compound, space group, system, method, remark, result
BaAg2GeSeS3, C2/m, -, ML-r2SCAN+rVV10, -, hole mass 0.47 m_e
monoclinic intermetallic Bi2ZrV2, P21/m, -, ML-r2SCAN+rVV10, -, bulk modulus 49.4 GPa
Na8LaSi2BO11, R3m, at 300 K, ML-DFT-r2SCAN, -, isotopically pure lattice thermal conductivity 1.28 W/(m K)
rhombohedral protactinium zirconium carbide PaZrC2, R-3m, -, ML-DFT-r2SCAN, -, estimated band gap 0.00 eV
triclinic C16H26Cl4N2La8Pt, P-1, -, ML-r2SCAN+rVV10, -, hole mass 6.0 m_e
GdIrIn, P63/mmc, (10-12) surface, ML-DFT-r2SCAN, -, work function 3.66 eV
orthorhombic thallium rubidium magnesium chloride TlRb2MgCl5, Immm, -, ML-r2SCAN+rVV10, -, hole mass 1.85 m_e
La2In2Co8AgSn25, R3m, -, ML-DFT-r2SCAN, -, formation energy -0.08 eV/atom
a-(MgO)0.592(SiO2)0.291(Ta2O5)0.117, -, -, ML-DFT-HSE06, a learned potential made the glass, estimated gap with tail states 5.21 eV
monolayer GaSe/TiN(100), -, -, ML-r2SCAN+rVV10 with HSE06 band edges, this method failed a lab check, electron barrier 0.26 eV
Pt(111) on Ta-ended ε-TaN-type TaN(0001), -, -, ML-r2SCAN+rVV10, this method failed a lab check, work of separation 6.32 J/m²
amorphous Al59Ta41 oxide, -, -, ML-DFT-r2SCAN, a learned potential made the glass, static dielectric constant 11.9
Nb3Rh/InAlP2(110), -, -, ML-DFT-r2SCAN, -, interface energy 0.38 J/m²
Na2O(111) (Fm-3m) on InS(101) (Pnnm), -, -, ML-r2SCAN+rVV10, this method failed a lab check, work of separation 0.87 J/m²
LaTeF, Pmmn, (001) surface, ML-DFT-r2SCAN, -, ionization potential 5.70 eV
Zn0.375Cd0.625S/In0.3125Al0.6875As interface grown on GaAs(110), -, -, ML-HSE06 + SOC, this method failed a lab check, hole barrier from the first layer into the second -1.36 eV